According to ML-r2SCAN with HSE06 band edges, the Niᵢ defect in monoclinic iridium diphosphide (P2₁/c) (growth conditions giving the lowest defect formation energy) (remark: further charges may be stable) has an E_form (EF at midgap) of 2.66 eV.
According to ML-HSE06, on the structure from r2SCAN, LiLa2RuO6 (P21/c) has a high-frequency dielectric constant of 5.02.
At the ML-DD-RSH-CAM level, the Mn(Bi) defect in orthorhombic Ba₂Bi₂O₇ (Imma) (remark: further charges may be stable) shows a transition level ε(+/0) measured from the VBM of 0.98 eV.
According to ML-DD-RSH-CAM, the V(As) defect in orthorhombic Ca₅In₂As₆ (Pbam) (remark: further charges may be stable) has a transition level ε(+/0) measured from the VBM of 0.50 eV.
According to ML-HSE06+SOC, ZnTe/MgSe on InP(110) (remark: this method failed a lab check) has a valence band step from MgSe to ZnTe of 2.01 eV.
According to ML-r2SCAN+rVV10, rhombohedral SiGeSb₆Ru₄ (R3m) has a G-modulus of 80 GPa.
According to ML-r²SCAN, orthorhombic BaPtGa₄ (Pmma) has an E_f of -0.59 eV per atom.
At the ML-r2SCAN+rVV10 with HSE06 band edges level, trigonal MgBe₂N₂(0001) on top of hexagonal copper scandium oxide (101̄0) shows a valence band step from CuScO₂ to MgBe₂N₂ of 0.34 eV.
According to ML-r²SCAN, a dilute W solute in Hf (Fm-3m) has a solution energy relative to the elemental solute of 1.20 eV.
According to ML-r2SCAN+rVV10, the AuIn₂(111)/1L-ZrS₃ junction has an energy per unit area to separate the interface into unrelaxed slabs of 0.45 J/m².
According to ML-r2SCAN+rVV10 with HSE06 band edges, P42/mnm TaO2(110) on R3m InSe(0001), fit 2 (remark: this method failed a lab check) has an n-type SBH of -0.12 eV.
At the ML-r2SCAN+rVV10 with HSE06 band edges level, the niobium nitride (100)/1L-GeS junction (remark: this method failed a lab check) shows an n-type SBH of 0.57 eV.
According to ML-r²SCAN, monoclinic Ba₄Ru₃O₁₀ (P2₁/c) has a G-modulus of 44.9 GPa.
According to ML-r²SCAN, the (1 5 0) surface of orthorhombic Au₃Fe₈ (Cmmm) has a surface energy γ of 1.74 J/m².
At the ML-r²SCAN level, the (102) surface of In2MgSb (P4mm) shows a surface energy γ of 0.36 J/m².
According to ML-r²SCAN, HfRu in contact with aluminum phosphide (110) has an interface energy of 1.15 J/m².
According to ML-r2SCAN+D3, Ga–As–Sb–Te–S glass (7 at.% Ga, 38 at.% As, 8 at.% Sb, 30 at.% Te and 17 at.% S) (remark: a learned potential made the glass) has an estimated band gap (tail states excluded) of 1.21 eV.
At the ML-r2SCAN+rVV10 level, the (112̄0) surface of rhombohedral ZnAlAsTe (R3m) (from the bulk band edges) shows an ionization potential (IP) of 5.37 eV.
At the ML-r2SCAN with HSE06's shift level, Ge–Te–Se glass (8 at.% Ge, 61 at.% Te and 31 at.% Se) (remark: a learned potential made the glass; this method failed a lab check) shows an estimated optical band gap Eg from the Tauc plot of 0.69 eV.
At the ML-r2SCAN+rVV10 level, cubic ZrGe₃₁C₃₂ (P4̄3m) shows a G-modulus of 153 GPa.
At the ML-HSE06 level, the (1 1 0) surface of monoclinic Nd₃Pd₂S₈Br (C2/c) (from the bulk band edges) (remark: 4f levels left out) shows an ionization potential (IP) of 6.28 eV.
At the ML-r2SCAN+rVV10 level, Te–Se glass (11 at.% Te and 89 at.% Se) (remark: a learned potential made the glass) shows a density of 4.41 g cm⁻³.
According to ML-r2SCAN+rVV10, triclinic C₉H₁₀EuBrO₁₂ (P1̄) has a hole eff. mass of 8.6 m_0.
According to ML-r2SCAN+rVV10, As–Sb–Te glass (12 at.% As, 46 at.% Sb and 42 at.% Te) (remark: a learned potential made the glass) has a density of 5.88 g cm⁻³.